Compound & Symmetry & Theory & 450 nm reflectance [%] \\
\hline
Sn$_4$IrHo & I4/mcm & ML-DFT (r2SCAN) & 53.5 \\
Cu2AgV2Pd2 & C2/m & ML-DFT (r2SCAN) & 57.8 \\
Sr5Zn4Ga10Ag2 & P-43m & ML-DFT (r2SCAN) & 60.6 \\
DyY$_6$Te$_5$ & C2/m & ML-r2SCAN+rVV10 & 19.4 \\
AuPt$_4$Pd$_4$ & I4/mmm & ML-DFT (r2SCAN) & 66.8 \\
Ba8Ca6La4ScPb6 & P63/mcm & ML-DFT (r2SCAN) & 46.7 \\
Ga$_2$AgMg$_3$ & P4/mmm & ML-DFT (r2SCAN) & 73.0 \\
Ho5Mg4Co4 & I4/m & ML-DFT (r2SCAN) & 58.5 \\
Au$_6$Al$_{11}$Sc$_5$YLa$_2$ & Pmm2 & ML-DFT (r2SCAN) & 50.2 \\
Sn$_6$Ca$_{10}$SrBa$_2$ & P4/mmm & ML-DFT (r2SCAN) & 48.3 \\
Y$_3$Si$_2$Ir$_3$Rh$_2$ & P1 & ML-DFT (r2SCAN) & 49.6 \\
Ti$_8$CN$_3$S$_3$ & R-3m & ML-DFT (r2SCAN) & 47.5 \\
Ni6InMn & C2 & ML-DFT (r2SCAN) & 57.0 \\
Mg8RhSb2 & C2/m & ML-DFT (r2SCAN) & 56.7 \\
WCrPt6 & P4/mmm & ML-DFT (r2SCAN) & 63.1 \\
Mg$_4$ScSr & F-43m & ML-DFT (r2SCAN) & 53.6 \\
Y$_5$LaTe$_6$ & C2/m & ML-DFT (r2SCAN) & 12.0 \\
Mn$_{10}$In$_2$BiSbIr$_2$Au$_4$ & Cmmm & ML-DFT (r2SCAN) & 49.8 \\
Pt$_4$Ga$_3$Sc$_8$Y$_2$ & Imm2 & ML-DFT (r2SCAN) & 43.4 \\
Y$_4$Ge$_3$Au & Pmm2 & ML-DFT (r2SCAN) & 43.4 \\
Bi$_2$Sn$_3$Ni$_5$In$_9$ & P4/mmm & ML-DFT (r2SCAN) & 66.1 \\
Rh$_6$PtAg$_2$Ga$_4$Sr & R-3m & ML-DFT (r2SCAN) & 52.1 \\
Zn$_3$Ti$_2$ & I4/mmm & ML-DFT (r2SCAN) & 48.9 \\
Ag$_4$Mg$_2$La & I4/mmm & ML-DFT (r2SCAN) & 60.0 \\